Machine-learning estimates for possibly hypothetical materials:

- 1L GaS on a Pd(100) electrode: ML-r2SCAN+rVV10 unrelaxed work of separation W_sep 1.33 J/m²
- 1L SnSe on a PtTe2 electrode: ML-r2SCAN+rVV10 unrelaxed work of separation W_sep 0.39 J/m²